Estimates, from a fitted model

For each compound: ML-estimated index of refraction; ML-estimated coefficient of thermal conductivity [W/(m K)]; ML-estimated shear modulus [GPa]
La₁₂Zn₂Si₄H₂O₂₉ 1.91 1.81 47
Fe(VO₃)₂·2H₂O 2.00 2.38 31
Ba3SrIrS6 2.38 0.93 25
Tl₂Mn₂(SeO₄)₃ 1.87 1.26 19
Ga₄Ge₃O₁₂ (No. 220) 1.77 6.4 48
Er₂ZnB₄O₁₀ 1.80 3.84 80
Y₃Lu₅O₁₂ (No. 230) 1.92 7.6 74
CaBr₂(H₂O)₂ 1.68 1.45 11
K₂Re₂Ga₂O₁₁ 1.86 2.44 27
AlLaBi₂O₆ 2.30 1.48 47
Rb₄Mg₄S₇PbO₂₇ 1.60 1.53 29
BeGaSiO₄(OH) (No. 14) 1.70 5.9 79
La0.8Y0.2TaO2N 2.55 7.6 100
BaNaBi₂Nb₃O₁₂ (No. 41) 2.33 0.95 52
BaRu(SiO₃)₃ 1.76 2.56 43
RuSiS₄ 3.11 10.0 36
NH4ZnF3 1.46 1.86 18
CaK₃RbCl₆ 1.53 1.09 10
Rb₃FeC₆N₆ 1.57 1.61 12
Ti6Be3Al2O18 2.09 4.36 80
Re₀.₃₆W₀.₆₄O₃ 2.33 9.4 90
BaCaSn₂N₄ 2.53 4.56 56
Pd₀.₀₃₅₅Pb₀.₅₅₅₅Ca₀.₂₇₇Sr₀.₁₃₂F₂ 1.62 1.16 28
Ga₂Mo₃O₁₂ 1.85 3.78 28